Note: every value here is a machine-learned estimate of the named method's result; none was calculated or measured. Some random noise has been added.

For Ag on Ge's site next to interstitial Zn in zinc-blende SiGe (F-43m, an ordered alloy), ML-estimated HSE06 hybrid DFT gives the association energy (positive means attraction) for neutral pair from neutral constituents as 1.5 eV.
Density functional theory with ML-estimated HSE06 hybrid DFT puts the neutral-interstitial binding energy for the oxygen interstitial trapped by a monovacancy with two B substituted in its first shell in Ge at 3.7 eV.
ML-estimated HSE06 hybrid DFT puts the binding energy (positive if they attract) (between neutral defects) for Cl on Ge's site next to interstitial N in diamond-cubic Ge (Fd-3m) at 2.1 eV.
Next is zirconium at an interstitial site held at a complex of one vacancy and two P on adjoining lattice sites in diamond cubic Si (remark: all defects neutral), where ML-estimated HSE06 hybrid DFT puts the incremental interstitial binding energy at 3.0 eV.
Applied to the Be-Be pair (Be_Si–Be_Si) in zinc-blende Si0.5Ge0.5 (F-43m, cubic, ordered alloy phase), ML-estimated HSE06 hybrid DFT gives the binding energy (positive if they attract) (between neutral defects) as 0.5 eV.
If you need the binding energy Eb for neutral defects (isolated defects minus complex) for a defect pair of Cu replacing Si and La replacing Ge in zincblende Si0.5Ge0.5 (alloy with ordered site occupancy), ML-estimated HSE06 hybrid DFT gives 1.9 eV.
The ML-estimated HSE06 hybrid DFT data give the interstitial trapping energy (energy before capture minus energy after, neutral charge states throughout) for one silver atom in an interstitial position held at a vacancy with two P on neighbouring lattice sites in diamond-cubic Ge (Fd-3m) as about 4.2 eV.
For the interstitial-to-cluster binding energy of copper at an interstitial site added to a vacancy whose nearest neighbours include one As in α-germanium (remark: all defects neutral), ML-estimated HSE06 hybrid DFT yields about 3.5 eV.
We report the ML-estimated HSE06 hybrid DFT interstitial trapping energy (energy before capture minus energy after, neutral charge states throughout) for one molybdenum atom in an interstitial position added to a monovacancy with one Bi substituted in its first shell in germanium (Ge) as 2.19 eV.
The ML-estimated HSE06 hybrid DFT functional places the total binding energy (fully separated minus clustered, neutral charge states throughout) for the dopant-decorated vacancy N4V in diamond-cubic Ge (Fd-3m, No. 227) at 7.21 eV.
The ML-estimated HSE06 hybrid DFT data give the E_bind for neutral pair from neutral constituents (positive = bound) for Ag on Ge's site next to interstitial F in zinc-blende SiGe (F-43m, an ordered alloy) as about 0.9 eV.
